ML estimates for possibly hypothetical materials (not simulated directly).

Task: estimate the ML-r2SCAN+rVV10 result for double-layer CaHCl (remark: this method failed a lab check).
Answer: work of separation 0.363 J/m²

Q: What does ML-r2SCAN+rVV10 give for double-layer ThNI (remark: this method failed a lab check)?
A: The work of separation is 0.277 J/m².

Q: What does ML-r2SCAN+rVV10 give for bilayer LuOI (remark: this method failed a lab check)?
A: The work of separation is 0.265 J/m².

Task: estimate the ML-r2SCAN+rVV10 result for double-layer Ta3SeTe6 (remark: this method failed a lab check).
Answer: work of separation 0.364 J/m²

Q: What does ML-r2SCAN+rVV10 give for double-layer WCu2S4 (remark: this method failed a lab check)?
A: The work of separation is 0.277 J/m².

Q: What does ML-r2SCAN+rVV10 give for double-layer AgCN2H3 (remark: this method failed a lab check)?
A: The work of separation is 0.357 J/m².

Task: estimate the ML-r2SCAN+rVV10 result for double-layer Cu2WSe4 (remark: this method failed a lab check).
Answer: work of separation 0.308 J/m²

Task: estimate the ML-r2SCAN+rVV10 result for double-layer V2Te2O7F2 (remark: this method failed a lab check).
Answer: work of separation 0.795 J/m²

Q: What does ML-r2SCAN+rVV10 give for double-layer CsF(H2S)2 (remark: this method failed a lab check)?
A: The work of separation is 0.365 J/m².

Q: What does ML-r2SCAN+rVV10 give for bilayer HgCdAsBr (remark: this method failed a lab check)?
A: The work of separation is 0.356 J/m².

Task: estimate the ML-r2SCAN+rVV10 result for double-layer AuLiCl4 (remark: this method failed a lab check).
Answer: work of separation 0.213 J/m²

Task: estimate the ML-r2SCAN+rVV10 result for double-layer GeTe2 (remark: this method failed a lab check).
Answer: work of separation 0.334 J/m²

Q: What does ML-r2SCAN+rVV10 give for double-layer Ta2AgF12 (remark: this method failed a lab check)?
A: The work of separation is 0.259 J/m².

Q: What does ML-r2SCAN+rVV10 give for double-layer TaOF3 (remark: this method failed a lab check)?
A: The work of separation is 0.387 J/m².

Q: What does ML-r2SCAN+rVV10 give for double-layer ZrTeSe (remark: this method failed a lab check)?
A: The work of separation is 0.295 J/m².

Task: estimate the ML-r2SCAN+rVV10 result for double-layer MnBi2Se4 (remark: this method failed a lab check).
Answer: work of separation 0.296 J/m²

Q: What does ML-r2SCAN+rVV10 give for bilayer CuC2OH2I (remark: this method failed a lab check)?
A: The work of separation is 0.247 J/m².

Q: What does ML-r2SCAN+rVV10 give for bilayer Na2Pt(OCl)6 (remark: this method failed a lab check)?
A: The work of separation is 0.229 J/m².

Q: What does ML-r2SCAN+rVV10 give for double-layer Nb2GeTe4 (remark: this method failed a lab check)?
A: The work of separation is 0.328 J/m².

Q: What does ML-r2SCAN+rVV10 give for double-layer YS2Se (remark: this method failed a lab check)?
A: The work of separation is 0.359 J/m².

Q: What does ML-r2SCAN+rVV10 give for double-layer NiS (remark: this method failed a lab check)?
A: The work of separation is 0.454 J/m².

Task: estimate the ML-r2SCAN+rVV10 result for double-layer CoCl3 (remark: this method failed a lab check).
Answer: work of separation 0.208 J/m²

Task: estimate the ML-r2SCAN+rVV10 result for double-layer PbBr2 (remark: this method failed a lab check).
Answer: work of separation 0.200 J/m²

Q: What does ML-r2SCAN+rVV10 give for double-layer TlSb2Se4Cl (remark: this method failed a lab check)?
A: The work of separation is 0.333 J/m².